Surrogate-model predictions

According to ML-HSE06, Ti on the Si site paired with a Fe_i interstitial in 4H-SiC (remark: shallow levels aren't counted) has a charge transition level (+1/0) below the conduction band minimum of 1.18 eV.
According to ML-predicted HSE06, the As_Al-Fe_Al pair in α-Al2O3 (remark: shallow levels aren't counted) has an energy of the 0/-1 transition below the conduction band bottom of 3.71 eV.
According to ML-predicted HSE06, the 1NN complex of a single Ni interstitial with a single Be atom replacing In in bixbyite In2O3 (remark: shallow levels aren't counted) has a +2/+1 charge-state transition energy above the VBM of 0.25 eV.
At the ML-predicted HSE06 level, a nearest-neighbor pair of niobium substituting for hafnium and silver on the hafnium site in monoclinic HfO2 shows a binding energy of the pair in charge state -1 of 0.73 eV.